Surrogate-model predictions

[ML-predicted HSE06] α-quartz SiO2, B substituting for Si with interstitial O as its nearest neighbour: energy lowering upon pairing, B_Si(-1) + O_i(0) → B_Si–O_i(-1) = 0.64 eV
[estimated HSE06] diamond cubic Si in Fd-3m, Bi on the Si sublattice in the first coordination shell of the Pd_Si substitutional defect: stabilization energy of the pair in Bi_Si(+1) + Pd_Si(0) → Bi_Si–Pd_Si(+1) = 0.22 eV
[surrogate HSE06] wurtzite GaN, Si on Ga's site next to a vacancy of N: reaction energy gain for Si_Ga(+1) + v_N(+3) → Si_Ga–v_N(+4) = -1.58 eV
[estimated HSE06] 3C-SiC, complex of selenium replacing a silicon atom and an Y_C substitution: stabilization energy of the pair in Se_Si(+2) + Y_C(+1) → Se_Si–Y_C(+3) = 0.5 eV
[ML-predicted HSE06] HfSiO4 in I41/amd, extra, interstitial H atom beside La substituting for Hf: fixed-charge binding energy for La_Hf(0) + H_i(+1) → La_Hf–H_i(+1) = 0.19 eV
[ML-predicted HSE06] bixbyite In2O3, C_In-Mo_In complex (remark: shallow levels aren't counted): charge transition level (+2/+1) below the conduction band minimum = 0.18 eV
[ML-estimated HSE06] monoclinic HfO2 in P21/c, single Cu interstitial directly beside the Fe-on-Hf substitution: Fermi-level-dependent binding energy at the host's own trapped hole's level = -0.18 eV
[surrogate HSE06] GaP in F-43m, La migration by the interstitial mechanism, zinc-blende, charge +3: migration barrier = 1.47 eV